Output of a DFT surrogate for materials that may not exist (not calculations)

Calculations on As3 In10 P3 S6 (space group P3, no. 143) with ML-r2SCAN+rVV10 yield a bulk elastic modulus of 39.1 GPa.

Calculations on In2 O5 Ta2 (space group Imm2, no. 44) with ML-r2SCAN yield a bulk elastic modulus of 77 GPa.

Calculations on La2 S4 Sb1 Sn1 (space group P2/m, no. 10) with ML-r2SCAN+rVV10 yield a bulk elastic modulus of 61 GPa.

With ML-r2SCAN, we obtain for Bi2 La1 Pd7 (space group I4/mmm, no. 139) a bulk elastic modulus of 111 GPa.

With ML-r2SCAN+rVV10, we obtain for Ca3 Se8 Sr5 (space group R-3m, no. 166) a bulk elastic modulus of 49.0 GPa.

With ML-r2SCAN+rVV10, we obtain for I12 Sr7 Te1 (space group R-3, no. 148) a bulk elastic modulus of 15.8 GPa.

With ML-r2SCAN, we obtain for Hf8 N12 Sc1 Ti1 (space group Pmm2, no. 25) a bulk elastic modulus of 236 GPa.

With ML-r2SCAN, we obtain for Ag2Al3O8 (space group C2/m) a bulk elastic modulus of 164 GPa.

Calculations on As5 Hf3 Ti1 Y2 Zr1 (space group P-1, no. 2) with ML-r2SCAN yield a bulk elastic modulus of 117 GPa.

Calculations on Sr3Ni2Zn3 (space group C2/m) with ML-r2SCAN yield a bulk elastic modulus of 37.5 GPa.

With ML-r2SCAN, we obtain for As1 Ge1 Pd4 (space group P21/m, no. 11) a bulk elastic modulus of 147 GPa.

Calculations on Ag2 Al4 C1 O9 Zn2 (space group Imm2, no. 44) with ML-r2SCAN yield a bulk elastic modulus of 153 GPa.